# Machine-learning estimates for known or invented materials (not first-principles results)

Formula; Space group; Case; Method; Remark; Result
YRh5SnP2; P4/mmm; (001) surface; ML-PBEsol; -; work function φ 3.20 eV
MnSi; No. 31; -; ML-r²SCAN, quasi-harmonic to first order; -; αV/3 at 300 K (r2SCAN) 10.7 ppm/°C
FeSbSe; P21/c; interstitial H; ML-r²SCAN with HSE06 band edges; further charges may be stable; (+/0) level relative to the valence band maximum 0.90 eV
Cu4Co3AlO8; No. 10; -; ML-r²SCAN+rVV10; -; bulk modulus B0 202 GPa
Os5Ge4; R-3m; (10-14) surface; ML-r2SCAN; -; work function φ 4.83 eV
Cd0.25Zn0.75O/GaN on GaN(0001); -; -; ML-HSE06 + SOC; this method failed a lab check; valence band discontinuity ΔEv (positive if higher in the first layer) 0.23 eV
H11C13BrNClO7; No. 1; -; ML-r²SCAN+rVV10; -; E_f -0.30 eV atom⁻¹
bcc V; -; silver dissolved at low concentration; ML-r2SCAN; -; E_sol relative to the pure solute element 0.99 eV